Q: What does ML-r2SCANh give for Na₂₃CdCAs₇S₃₂ in #1?
A: The estimated band-gap energy is 2.81 eV.

Task: estimate the ML-DFT-r2SCAN result for Li2Mn2US6 in R3.
Answer: estimated band-gap energy 0.48 eV

Task: estimate the ML-DFT-r2SCAN result for the Hf-Ga-Co-Pt compound HfGa₁₅Co₁₃Pt₅ in #41.
Answer: plasma energy 2.64 eV

Task: estimate the ML-HSE06 on a learned potential's paths result for Al migration by the vacancy mechanism in SrAl2Ge2O8 in P-3 (charge: 2, path: the easiest).
Answer: migration barrier Em 1.82 eV